{"compound": "Ni3Ta4", "space_group": "P4mm", "method": "ML-r²SCAN", "transport spin polarization [%]": -2}
{"compound": "PdVIr2", "space_group": "I4/mmm", "method": "ML-r²SCAN", "transport spin polarization [%]": 7}
{"compound": "Sc4MnFe7C12", "space_group": "Imm2", "method": "ML-r²SCAN", "transport spin polarization [%]": 2}
{"compound": "Mn4MoPd15", "space_group": "P4/mmm", "method": "ML-r²SCAN", "transport spin polarization [%]": 11}
{"compound": "V4AgS8", "space_group": "Cmmm", "method": "ML-r2SCAN+rVV10", "transport spin polarization [%]": 24}
{"compound": "Np2O2Cl5", "space_group": "C2/m", "method": "ML-r2SCAN+U", "transport spin polarization [%]": 100}
{"compound": "Pd12NiV3", "space_group": "P4/mmm", "method": "ML-r²SCAN", "transport spin polarization [%]": -6}
{"compound": "W2Mn5CoTi2", "space_group": "P4/mbm", "method": "ML-r²SCAN", "transport spin polarization [%]": 7}
{"compound": "MnSc3C", "space_group": "Cmcm", "method": "ML-r²SCAN", "transport spin polarization [%]": 12}
{"compound": "RuNiSrP2", "space_group": "I-4m2", "method": "ML-r²SCAN", "transport spin polarization [%]": 11}
{"compound": "RhRuMnTa", "space_group": "F-43m", "method": "ML-r²SCAN", "transport spin polarization [%]": 12}
{"compound": "Sn7Fe6Mn4TiGd", "space_group": "Cmcm", "method": "ML-r²SCAN", "transport spin polarization [%]": 25}
{"compound": "Ga2Rh3Ce5", "space_group": "I2_13", "method": "ML-r²SCAN", "transport spin polarization [%]": -32}
{"compound": "FeGa14Cr6Si4", "space_group": "P-3m1", "method": "ML-r²SCAN", "transport spin polarization [%]": -3}
{"compound": "Ni3Cu3Se4S8", "space_group": "I4/mmm", "method": "ML-r2SCAN+rVV10", "transport spin polarization [%]": 17}
{"compound": "Co2Zn6N", "space_group": "I4/mmm", "method": "ML-r²SCAN", "transport spin polarization [%]": 40}